Au1 N5 Sc2 Sr1 Zr4(0001) surface (P312) by ML-r²SCAN -> surface energy 0.80 J/m2
Ba3La9Cu2Se15 (R-3m), (0001) surface by ML-r²SCAN -> surface energy 0.36 J/m2
Y$_3$Co$_2$B$_2$N$_3$ (I4/mmm), (001) face by ML-r²SCAN -> surface energy 1.27 J/m2
ZrTaVIr3Sn2Bi (Cm), (010) surface by ML-r²SCAN -> surface energy 1.94 J/m2